Estimated by a model fitted to DFT

wurtzite GaN, first-neighbour pair formed by Ni at a site normally held by Ga and Sc at a site normally held by Ga | ML-predicted HSE06 | binding energy for all-neutral constituents: 0.05 eV